Machine-learning estimates, not calculations

{"formula": "θ-Al2O3", "sg": "C2/m", "case": "Mn on Al's site next to interstitial H", "xc": "ML-estimated HSE06", "E_bind (neutral defects, > 0 is attractive) [eV]": 3.19}